{"formula": "HfV/a-Al₂O₃ interface, interfacial oxygen 2 nm⁻²", "xc": "ML-r²SCAN", "remark": "a learned potential made the glass", "unrelaxed Wad [J/m^2]": 3.39}
{"formula": "CrSi₃/a-Al₂O₃ interface, interfacial oxygen 2 nm⁻²", "xc": "ML-r²SCAN", "remark": "a learned potential made the glass", "unrelaxed Wad [J/m^2]": 1.87}
{"formula": "largely disordered Cd3Al on amorphous ZrO2", "xc": "ML-r²SCAN", "remark": "a learned potential made the glass", "unrelaxed Wad [J/m^2]": 1.29}
{"formula": "ZrTi on amorphous HfO2", "xc": "ML-r²SCAN", "remark": "a learned potential made the glass", "unrelaxed Wad [J/m^2]": 4.01}
{"formula": "crystalline Ni₃Ag/a-HfO₂ interface", "xc": "ML-r²SCAN", "remark": "a learned potential made the glass", "unrelaxed Wad [J/m^2]": 1.15}
{"formula": "AlPb on amorphous SiO2", "xc": "ML-r²SCAN", "remark": "a learned potential made the glass", "unrelaxed Wad [J/m^2]": 0.13}
{"formula": "Si₃Ga/a-Al₂O₃ interface", "xc": "ML-r²SCAN", "remark": "a learned potential made the glass", "unrelaxed Wad [J/m^2]": 1.53}
{"formula": "Zn₃W/a-SiO₂ interface", "xc": "ML-r²SCAN", "remark": "a learned potential made the glass", "unrelaxed Wad [J/m^2]": 0.24}